SrIrAs (C2/m)
functional: ML-r²SCAN
plasma energy ħω_p: 2.73 eV

monoclinic tin selenide Sn$_3$Se$_4$ (C2/m, #12), (104) surface plane
functional: ML-r2SCAN+rVV10
γ$_{surf}$: 0.29 J m⁻²

fcc Pd, Mn as a dilute alloying solute
functional: ML-r²SCAN
heat of solution ΔH$_{sol}$ from the pure element: -1.64 eV

amorphous Hf$_{0.92}$Al$_{0.08}$O$_{1.55}$N$_{0.273}$
functional: ML-r2SCAN+rVV10
remark: a learned potential made the glass
formation energy: -3.37 eV atom⁻¹